Surrogate-model predictions for real and hypothetical materials (not calculations)

crystal; symmetry; functional; electron density-of-states effective mass [m₀]
B4H8C4SeO2; P21/c; ML-r2SCAN+rVV10; 5.1
SnCsBrCl; P21/m; ML-r2SCAN+rVV10; 1.03